# Surrogate-model predictions for known or invented materials

Ti2O3 in Im-3m, No. 229, neutral oxygen-site vacancy, O-rich growth conditions | ML-r2SCAN+U | E_form: 6.20 eV
Ga2GeTe in I-42d, No. 122, titanium-for-gallium substitution | ML-r2SCAN+rVV10 with HSE06 band edges (remark: further charges may be stable) | E(0/-1) - E_VBM: 0.89 eV
Rb3SrHg2F9 in P-3m1 | ML-r²SCAN | electron effective mass m*: 0.55 mₑ
ordered GaAs0.5P0.5 in P-4m2, No. 115, gallium diffusion via vacancies, ion charge: 3, path: the easiest | ML-r2SCAN on a learned potential's paths | migration barrier: 1.90 eV
Li6CdFe2Cu2O3 in R-3m | ML-r2SCAN+U | B_0: 81 GPa
TaSr2N3 in Cmc21, No. 36, (010) slab, from the bulk band edges | ML-HSE06 | valence band maximum below the vacuum level: 3.17 eV
Ni6V27Al2Ge in R3, No. 146 | ML-r²SCAN | B_0: 192 GPa
In2Au2TeS3 in C2, No. 5 | ML-r²SCAN (remark: without LO-TO splitting) | ω_max(Γ): 335 cm^-1
GdRbO2 in R-3m, No. 166, (10-14) slab | ML-r²SCAN | valence band maximum below the vacuum level: 3.56 eV
Ba3Co4Cu3Ni3P8 in P3m1 | ML-r²SCAN | G-modulus: 51 GPa
InVF6 in P-31c, In and V on each other's sites, charge: 0 | ML-r2SCAN+U | swap energy ΔE_swap for two nearby atoms: 1.09 eV
NiC2N4H2 in Pnnm, No. 58, neutral nitrogen-site vacancy, N-rich growth conditions | ML-r²SCAN | E_form: 2.05 eV